## CaGe₄V₂O₁₂ (P1)
ML-r²SCAN+U results
elastic stiffness constant C66: 52.9 GPa

## TiV4Ir5 (P4/mmm)
ML-r2SCAN results
elastic stiffness constant C66: 75.2 GPa

## SnAlSr₂ (P2₁/m)
ML-r2SCAN results
elastic stiffness constant C66: 28.3 GPa

## Cu₂Ag₄Sr₃ (C2/m)
ML-r2SCAN results
elastic stiffness constant C66: 20.6 GPa

## Pt₅Ir₁₀Zn₁₂Ti₃ (P4/mmm)
ML-r2SCAN results
elastic stiffness constant C66: 90.4 GPa

## SnIrBaGe (P4/nmm)
ML-r2SCAN results
elastic stiffness constant C66: 54.3 GPa

## Y2MnGeSi (C2/m)
ML-r2SCAN results
elastic stiffness constant C66: 74.6 GPa

## C₉H₇AgBaF₄N₇ (P2₁/m)
ML-r²SCAN+rVV10 results
elastic stiffness constant C66: 10.0 GPa

## Mn4GaCo5H5Pd7 (Immm)
ML-r2SCAN results
elastic stiffness constant C66: 78.6 GPa

## ZnAgSc (P4/nmm)
ML-r2SCAN results
elastic stiffness constant C66: 65.2 GPa

## Ti₂SnPb₃O₉ (Cm)
ML-r2SCAN results
elastic stiffness constant C66: 55.8 GPa

## Sn₆Al₆Ca₃Sr₆Ge (P4mm)
ML-r2SCAN results
elastic stiffness constant C66: 36.1 GPa

## Co₂HfGeB (I4mm)
ML-r2SCAN results
elastic stiffness constant C66: 163.4 GPa

## Re₂MgHf₄Y₅ (P4mm)
ML-r2SCAN results
elastic stiffness constant C66: 39.3 GPa

## FePd2Al8 (Immm)
ML-r2SCAN results
elastic stiffness constant C66: 72.4 GPa

## InLa₃Se₂ (Immm)
ML-r²SCAN+rVV10 results
elastic stiffness constant C66: 21.4 GPa

## Cu₄MgLa₅ (P4/mmm)
ML-r2SCAN results
elastic stiffness constant C66: 23.1 GPa

## Rh₄ScS₈ (C2/m)
ML-r2SCAN results
elastic stiffness constant C66: 50.9 GPa

## AlFe₃Mn₂ (Cmmm)
ML-r2SCAN results
elastic stiffness constant C66: 84.5 GPa

## Ga₃Y₂Ge₂ (C2/m)
ML-r2SCAN results
elastic stiffness constant C66: 52.6 GPa

## FeReSrGe₂ (I4̄m2)
ML-r2SCAN results
elastic stiffness constant C66: 56.7 GPa

## Mg2RuO4 (Imma)
ML-r2SCAN results
elastic stiffness constant C66: 41.1 GPa

## Pd₄Ca (Immm)
ML-r2SCAN results
elastic stiffness constant C66: 52.4 GPa

## ZnYInS4 (Imma)
ML-r2SCAN results
elastic stiffness constant C66: 21.9 GPa

## CdLa₂Ge₂ (P4/mbm)
ML-r2SCAN results
elastic stiffness constant C66: 47.0 GPa

## Ba2TaPC3N3 (P4mm)
ML-r2SCAN results
elastic stiffness constant C66: 68.8 GPa

## PdAuSb₄ (P2/m)
ML-r2SCAN results
elastic stiffness constant C66: 36.1 GPa

## C5H9ErN2O8 (C2221)
ML-r²SCAN+rVV10 results
elastic stiffness constant C66: 16.4 GPa

## Cd₆Se₅S (C2/m)
ML-r2SCAN results
elastic stiffness constant C66: 31.0 GPa

## WCo3Sn2 (P4/mmm)
ML-r2SCAN results
elastic stiffness constant C66: 78.6 GPa

## K3Y2ScO6 (C2/m)
ML-r2SCAN results
elastic stiffness constant C66: 66.1 GPa

## Co₂MgCa₃ (Immm)
ML-r2SCAN results
elastic stiffness constant C66: 19.6 GPa